Machine-learning estimates, not calculations

ML-DFT-HSE06 gives Ag on Zn's site next to Cu on Zn's site in wurtzite ZnO [P63mc] a binding energy (energy cost of separating the pair) for neutral pair from neutral constituents of 0.26 eV.

surrogate DFT-HSE06 predicts that aluminum on a lattice site paired with bismuth on a lattice site in c-Si has a binding energy (energy cost of separating the pair) for Al_Si (q = -1) + Bi_Si (q = +1) -> (Al_Si–Bi_Si) (q = 0) of 0.67 eV.

surrogate DFT-HSE06 gives a boron substitutional on silicon paired with sodium in an interstitial position in 3C-SiC a binding energy (energy cost of separating the pair) for B_Si (q = -1) + Na_i (q = +1) -> (B_Si–Na_i) (q = 0) of 0.96 eV.

ML-DFT-HSE06 gives iron in an interstitial position paired with hydrogen in an interstitial position in alpha-quartz SiO2 [No. 154] a binding energy (energy cost of separating the pair) for Fermi energy at mid-gap of 0.42 eV.

ML-predicted DFT-HSE06 predicts that a molybdenum substitutional on tin paired with a tellurium substitutional on oxygen in alpha-SnO [No. 129] has a binding energy (energy cost of separating the pair) for Fermi energy at the conduction band edge of 0.22 eV.

ML-estimated DFT-HSE06 gives a sodium substitutional on tin paired with a silicon substitutional on tin in rutile SnO2 [No. 136] a binding energy (energy cost of separating the pair) for Na_Sn (q = 0) + Si_Sn (q = 0) -> (Na_Sn–Si_Sn) (q = 0) of 1.32 eV.

ML-estimated DFT-HSE06 gives an iron substitutional on titanium paired with a selenium substitutional on oxygen in anatase TiO2 a binding energy (energy cost of separating the pair) for Fe_Ti (q = -2) + Se_O (q = 0) -> (Fe_Ti–Se_O) (q = -2) of 0.41 eV.

estimated DFT-HSE06 predicts that a rhenium substitutional on silicon paired with a silicon-on-nitrogen antisite defect in beta-Si3N4 has a binding energy (energy cost of separating the pair) for Re_Si (q = -3) + Si_N (q = -1) -> (Re_Si–Si_N) (q = -4) of 0.92 eV.

ML-DFT-HSE06 gives Al on Ge's site next to B on Si's site in zinc-blende SiGe [F-43m] (an ordered alloy) a binding energy (energy cost of separating the pair) for Al_Ge (q = -1) + B_Si (q = -1) + 2 h⁺ -> (Al_Ge–B_Si) (q = 0) of -0.1 eV.

ML-estimated DFT-HSE06 predicts that Ag on Al's site next to Ge on Al's site in wurtzite AlN [P63mc] has a binding energy (energy cost of separating the pair) for Ag_Al (q = -2) + Ge_Al (q = -1) -> (Ag_Al–Ge_Al) (q = -3) of -0.43 eV.

ML-estimated DFT-HSE06 predicts that platinum on a lattice site paired with oxygen in an interstitial position in cubic diamond (C) has a binding energy (energy cost of separating the pair) for Pt_C (q = -1) + O_i (q = 0) -> (Pt_C–O_i) (q = -1) of 2.42 eV.

surrogate DFT-HSE06 predicts that a tantalum substitutional on zirconium paired with cobalt in an interstitial position in m-ZrO2 has a binding energy (energy cost of separating the pair) for Ta_Zr (q = 0) + Co_i (q = 0) -> (Ta_Zr–Co_i) (q = 0) of 0.37 eV.

ML-DFT-HSE06 predicts that Hf on Zr's site next to Y on Zr's site in HfZrO4 [Pc] (an ordered alloy) has a binding energy (energy cost of separating the pair) for Hf_Zr (q = 0) + Y_Zr (q = +1) -> (Hf_Zr–Y_Zr) (q = +1) of 0.12 eV.

ML-DFT-HSE06 predicts that carbon in an interstitial position paired with copper in an interstitial position in zinc-blende GaP has a binding energy (energy cost of separating the pair) for Fermi energy at the conduction band edge of 1.19 eV.

ML-DFT-HSE06 gives a gallium substitutional on magnesium paired with an iodine substitutional on oxygen in B1 MgO a binding energy (energy cost of separating the pair) for Ga_Mg (q = -1) + I_O (q = +1) -> (Ga_Mg–I_O) (q = 0) of 1.37 eV.

estimated DFT-HSE06 predicts that a sulfur substitutional on oxygen paired with a selenium substitutional on oxygen in alpha-Al2O3 has a binding energy (energy cost of separating the pair) for Fermi energy at the valence band edge of -1.33 eV.

ML-estimated DFT-HSE06 gives a gallium substitutional on tungsten paired with a phosphorus substitutional on tungsten in 2H-WS2 [No. 194] a binding energy (energy cost of separating the pair) for Ga_W (q = -2) + P_W (q = -1) -> (Ga_W–P_W) (q = -3) of -0.61 eV.

ML-estimated DFT-HSE06 predicts that Ga on P's site next to P on In's site in zinc-blende InP [F-43m] has a binding energy (energy cost of separating the pair) for neutral pair from neutral constituents of 2.5 eV.

estimated DFT-HSE06 predicts that a gallium-on-oxygen antisite defect paired with lithium in an interstitial position in β-Ga2O3 [No. 12] has a binding energy (energy cost of separating the pair) for Ga_O (q = +3) + Li_i (q = +1) -> (Ga_O–Li_i) (q = +4) of -0.87 eV.

ML-DFT-HSE06 gives a beryllium substitutional on boron paired with an antimony substitutional on boron in zinc-blende BN a binding energy (energy cost of separating the pair) for Be_B (q = -1) + Sb_B (q = +2) -> (Be_B–Sb_B) (q = +1) of 1.48 eV.

surrogate DFT-HSE06 gives a lutetium substitutional on indium paired with a vacancy on the zinc sublattice in InGaZnO4 [No. 10] (compositionally ordered alloy) a binding energy (energy cost of separating the pair) for neutral pair from neutral constituents of 0.1 eV.

surrogate DFT-HSE06 predicts that C on Si's site next to Sr on Hf's site in HfSiO4 [I41/amd] has a binding energy (energy cost of separating the pair) for C_Si (q = -2) + Sr_Hf (q = -2) -> (C_Si–Sr_Hf) (q = -4) of -0.92 eV.

estimated DFT-HSE06 gives Fe on Ge's site next to P on Ge's site in diamond-cubic Ge [Fd-3m] a binding energy (energy cost of separating the pair) for Fe_Ge (q = 0) + P_Ge (q = +1) -> (Fe_Ge–P_Ge) (q = +1) of 0.24 eV.

ML-estimated DFT-HSE06 predicts that La on Cu's site next to Nb on Cu's site in Cu2O [Pn-3m] has a binding energy (energy cost of separating the pair) for La_Cu (q = +2) + Nb_Cu (q = +2) -> (La_Cu–Nb_Cu) (q = +4) of -1.58 eV.